ML estimates for known or invented materials (not first-principles results):

Q: What does ML-r2SCAN+U+rVV10 shifted to the HSE06 gap give for Ba₆CrCo₃Br₂Cl₁₈ (space group C2/m)?
A: The onset of direct absorption at 1 per μm is 3.85 eV.

Task: estimate the ML-r2SCAN shifted to the HSE06 gap result for Ag₂CuAlF₆ (space group C2/m).
Answer: onset of direct absorption at 1 per μm 3.01 eV

Task: estimate the ML-r2SCAN+rVV10 shifted to the HSE06 gap result for Ge₁₅H₂₂N₂ (space group P2₁).
Answer: onset of direct absorption at 1 per μm 2.73 eV

Q: What does ML-r2SCAN+U shifted to the HSE06 gap give for Ga8O9 (space group P-43m)?
A: The onset of direct absorption at 1 per μm is 3.53 eV.